Estimates, from a fitted model

Table. ML-estimated ε_0.
rhombohedral Fe2S3 (space group R-3c), 20.8
Ba2NbInY0.0306Yb0.0054O6.05, 30.6
ZnPbI4, 11.2
ZrCdS3, 28.0
NdZnCo2As3O8, 10.9
Sr4HoB3O10, 10.5
PrCrWO6, 21.8
ZnAg7As4BrO14, 9.7
trigonal MgGeTeO6 (space group P-31c), 9.6
Sr2(BO3)Cl, 8.8
Ba5Yb2Ti2Nb2O17, 46.9
Na3BiO3, 10.3
DyVNbO6, 20.9
Ba4YB3O10, 11.7
BiClO4, 24.6
Ca2CdSi6P10, 15.2